These calculated values have been blurred a little, so none is exact.

We consider Pna21 CdP2(100) with a F-43m BP(110) overlayer, for which the approximate r²SCAN+rVV10 with HSE06 band edges conduction band offset of BP with respect to CdP2 is 0.6 eV.
In approximate r²SCAN+rVV10 with HSE06 band edges, the conduction band offset of LaFeO3 with respect to MgAl2O4 associated with Fd-3m MgAl2O4(110) with a Pnma LaFeO3(100) overlayer is -2.6 eV.
The approximate r²SCAN+rVV10 with HSE06 band edges data give the conduction band offset of SrGeO3 with respect to AgAlTe2 for I-42d AgAlTe2(110) with a C2/c SrGeO3(100) overlayer as 0.73 eV.
Here the conduction band offset of MgS with respect to Sr3P2O8 for R-3m Sr3P2O8(01-12) with a Fm-3m MgS(100) overlayer is given by approximate r²SCAN+rVV10 with HSE06 band edges as about -1.30 eV.
In this work, the conduction band offset of RuTe2 with respect to MnTe for P63/mmc MnTe(10-10) with a Pa-3 RuTe2(100) overlayer at the approximate r²SCAN+rVV10 with HSE06 band edges level is about -1.43 eV.
For the conduction band offset of Bi2Se3 with respect to MoS2 of R3m MoS2(0001) with a R-3m Bi2Se3(0001) overlayer, approximate r²SCAN+rVV10 with HSE06 band edges yields about -1.6 eV.
Using approximate r²SCAN+rVV10 with HSE06 band edges, we find that the conduction band offset of InSb with respect to BiO2 for F-43m InSb(110) on C2/c BiO2(11-1) is -0.03 eV.
Evaluating the conduction band offset of TiO2 with respect to CdTe for F-43m CdTe(110) with a P42/mnm TiO2(110) overlayer with approximate r²SCAN+rVV10 with HSE06 band edges gives about -0.71 eV.
The approximate r²SCAN+rVV10 with HSE06 band edges number for the conduction band offset of ScPdSb with respect to ScPtSb of F-43m ScPtSb(110) with a F-43m ScPdSb(110) overlayer is -0.32 eV.
We report the approximate r²SCAN+rVV10 with HSE06 band edges conduction band offset of InGaN2 with respect to FeAs2 for Pnnm FeAs2(010) with a Pmc21 InGaN2(100) [wurtzite (11-20)] overlayer as about 0.2 eV.
Checked the approximate r²SCAN+rVV10 with HSE06 band edges conduction band offset of BeO with respect to SrMg2Sb2 for P-3m1 SrMg2Sb2(10-11) with a P63mc BeO(11-20) overlayer and got about 2.9 eV.
For F-43m AlP(110) with a P42/m La2Pd2O5(110) overlayer, the conduction band offset of La2Pd2O5 with respect to AlP expected from approximate r²SCAN+rVV10 with HSE06 band edges is 0.49 eV.
Q: What is the approximate r²SCAN+rVV10 with HSE06 band edges conduction band offset of AlGaAs2 with respect to HoN for Fm-3m HoN(100) with a P-4m2 AlGaAs2(100) [zincblende (110)] overlayer (remark: 4f levels left out)? A: 1.7 eV.
With approximate r²SCAN+rVV10 with HSE06 band edges, the conduction band offset of HgCdTe2 with respect to Zr3GeO8 for P-4m2 HgCdTe2(100) [zincblende (110)] on I-42m Zr3GeO8(101) is -2.83 eV.
Approximate r²SCAN+rVV10 with HSE06 band edges puts the conduction band offset of MgF2 with respect to SiC2N4 for P42/mnm MgF2(110) on Pn-3m SiC2N4(110) at 2.81 eV.
In approximate r²SCAN+rVV10 with HSE06 band edges, the conduction band offset of SnSb2Te4 with respect to Cr2O3 associated with R-3c Cr2O3(0001) with a R-3m SnSb2Te4(0001) overlayer is -2.56 eV.
The conduction band offset of Cu2ZnSiTe4 with respect to AlSb that approximate r²SCAN+rVV10 with HSE06 band edges assigns to F-43m AlSb(110) with an I-42m Cu2ZnSiTe4(001) overlayer is -0.6 eV.
Question: For F-43m InSb(110) with a P-4m2 Ga2AsP(100) [zincblende (110)] overlayer, what is the conduction band offset of Ga2AsP with respect to InSb in approximate r²SCAN+rVV10 with HSE06 band edges? Answer: 1.24 eV.
